Learned estimates of DFT results for real and hypothetical materials

1. CrNiO4 in I-4: ML-DFT-r2SCAN highest LO phonon frequency at Γ 1002 1/cm